Surrogate-model predictions

1. wurtzite GaN [P63mc], Zn on the Ga site beside Na at a Ga site: ML-predicted HSE06 binding energy (attraction positive) for Na_Ga(0) + Zn_Ga(-1) → Na_Ga–Zn_Ga(-1) 0.36 eV
2. zinc-blende GaAs, Hf substituting for Ga paired with a N interstitial: ML-HSE06 binding energy, neutral complex from neutral partners 1.57 eV
3. InGaZnO4 [P2/m], In_O substitution next to the Zn vacancy, an ordered alloy: ML-estimated HSE06 complex binding energy, In_O(+4) + v_Zn(+1) → In_O–v_Zn(+5) 4.93 eV
4. zinc-blende InP, complex of a single S atom replacing P and the Y-on-In substitution at nearest-neighbour separation: estimated HSE06 binding energy for E_F pinned at the conduction band's bottom 0.15 eV
5. cubic BN, complex of Ga on the B site and a Cu interstitial: surrogate HSE06 defect-pair binding energy for Ga_B(0) + Cu_i(+1) → Ga_B–Cu_i(+1) 0.26 eV
6. wurtzite AlN, Y_Al substitutional defect adjacent to As at a site normally held by N: ML-HSE06 binding energy (positive if they attract) (As_N(+1) + Y_Al(0) → As_N–Y_Al(+1)) 0.15 eV
7. germanium, N occupying one Ge site next to the Bi-on-Ge substitution: ML-HSE06 binding energy associated with Bi_Ge(+1) + N_Ge(-1) → Bi_Ge–N_Ge(0) 1.32 eV
8. silicon, silver at a silicon site paired with boron on the silicon site: ML-predicted HSE06 binding energy for E_F pinned at the conduction band's bottom -0.11 eV